# Predictions of a model fitted to DFT for possibly hypothetical materials (not simulated directly)

[an ML model of the study of a defect (r2SCAN, against HSE06's band edges)] Al2BiYO6 [No. 11], Zn_i (remark: further charges may be stable): defect's formation energy in mid-gap, under the growth that favours it = 5.43 eV
[ML-r2SCAN] alpha-Cr, isolated Ga impurity: heat of solution from its element = -0.15 eV